Neural-network predictions for materials that may not exist (not calculations):

Ru2VTa (P4/mmm, No. 123)
functional: ML-r²SCAN
resistivity at 300 K: 38.0 μΩ cm

Cu4NdP2 (R-3m, No. 166)
functional: ML-r²SCAN
resistivity at 300 K: 22.1 μΩ cm

Ba2Cd6In (P-3m1)
functional: ML-r²SCAN
resistivity at 300 K: 54 μΩ cm

Zn2Cu (Fm-3m, No. 225)
functional: ML-r²SCAN
resistivity at 300 K: 4.9 μΩ cm

In2SiO3 (P1)
functional: ML-r²SCAN
resistivity at 300 K: 48 μΩ cm

Ni2MgLaGe2 (Cm, No. 8)
functional: ML-r²SCAN
resistivity at 300 K: 32.1 μΩ cm

Sc8C3S (R-3m)
functional: ML-r²SCAN
resistivity at 300 K: 35.0 μΩ cm

Y2Ti3Co3Ge2Rh (P2/m)
functional: ML-r²SCAN
resistivity at 300 K: 85 μΩ cm